Machine-learning estimates, not calculations

With ML-HSE06 hybrid DFT, we obtain for the Ba–P complex (BaZr–PZr) in monoclinic zirconium(IV) oxide an E_bind for neutral defects (isolated defects minus complex) of 4.09 eV. Calculations on the vacancy–Fe complex (V(In)–Fe(i)) in bixbyite diindium trioxide with ML-HSE06 hybrid DFT (remark: shallow levels aren't counted) yield a (2+/1+) thermodynamic transition level above the valence band edge of 0.72 eV.